# Learned estimates of DFT results for real and hypothetical materials

* crystalline Mo3Ag/a-Al2O3 gate stack: ML-r²SCAN (remark: a learned potential made the glass; this method failed a lab check) effective gate work function φ_m,eff 4.24 eV
* Ru3Fe/a-HfO2 gate stack: ML-r²SCAN (remark: a learned potential made the glass; this method failed a lab check) effective gate work function φ_m,eff 4.37 eV
* Co3Hf on amorphous ZrO2: ML-r²SCAN (remark: a learned potential made the glass; this method failed a lab check) effective gate work function φ_m,eff 4.02 eV
* crystalline AlCr/a-SiO2 gate stack: ML-r²SCAN (remark: a learned potential made the glass; this method failed a lab check) effective gate work function φ_m,eff 3.86 eV
* Pb3Mo/a-Al2O3 gate stack, with 4.5 interfacial O atoms per nm²: ML-r²SCAN (remark: a learned potential made the glass; this method failed a lab check) effective gate work function φ_m,eff 4.65 eV
* crystalline Sc3TiN4/a-Al2O3 gate stack: ML-r²SCAN (remark: a learned potential made the glass; this method failed a lab check) effective gate work function φ_m,eff 3.43 eV
* Ta3Au on amorphous ZrO2: ML-r²SCAN (remark: a learned potential made the glass; this method failed a lab check) effective gate work function φ_m,eff 3.99 eV
* HfSb on amorphous SiO2: ML-r²SCAN (remark: a learned potential made the glass; this method failed a lab check) effective gate work function φ_m,eff 4.27 eV